Estimated by a model fitted to DFT

formula  method  remark  ideal work of separation [J/m^2]
Fm-3m NiSi2(111) on I4/mmm Pa(110)  ML-estimated r2SCAN+rVV10  -  3.3
ZrTe₃(001) (P2₁/m) grown on SrHfO₃(001) (Pnma)  ML-estimated r2SCAN+rVV10  this method failed a lab check: work of separation  0.4
KI(100) (Fm-3m) grown on CaMg₂N₂(10-11) (P-3m1)  ML-estimated r2SCAN+rVV10  -  0.3
PtCoO₂(0001) (R-3m) grown on HfRu(100) (Pm-3m)  ML-estimated r2SCAN+rVV10  -  7.1
Hf₂Ge(101) (I4/mcm) grown on Ni₃P(110) (I-4)  ML-estimated r2SCAN+rVV10  -  3.3
PrH₂(111) (Fm-3m) grown on Al(100) (Fm-3m)  ML-estimated r2SCAN+rVV10  -  1.4
P63/mmc Ru(10-10) on Im-3m Ta(100)  ML-estimated r2SCAN+rVV10  -  5.4
Zr(0001)/Si-terminated Ti₃SiC₂(0001)  ML-estimated r2SCAN+rVV10  this method has passed no lab check, and failed one on pairs that react  4.4
LaPd₃(110) (Pm-3m) grown on Fe₃Al₂Si₄(010) (Cmcm)  ML-estimated r2SCAN+rVV10  -  3.7
LaZn₅(11-21) (P6/mmm) grown on NbIr(101) (P4/mmm)  ML-estimated r2SCAN+rVV10  -  3.1
Pnma Pt3Ge2(100) on P21/m HfSe3(001)  ML-estimated r2SCAN+rVV10  this method failed a lab check: work of separation  1.3
Pm-3m ScRh3(110) on P43212 ZnP2(001)  ML-estimated r2SCAN+rVV10  this method failed a lab check: work of separation  2.9